Surrogate-model predictions

{"compound": "PdCu₃ (111) covered by PdSb₂ (111)", "method": "ML-estimated r2SCAN+rVV10", "work of separation [J/m²]": 2.4}
{"compound": "P-3m1 HfTe2(0001) on P4/mmm FePt(101)", "method": "ML-estimated r2SCAN+rVV10", "work of separation [J/m²]": 0.9}